Surrogate-model predictions

Task: estimate the ML-estimated r²SCAN+rVV10 result for Pbcn V2C(110) on Fm-3m RbH(110) (remark: this method failed a lab check: work of separation).
Answer: separation work 1.23 J m⁻²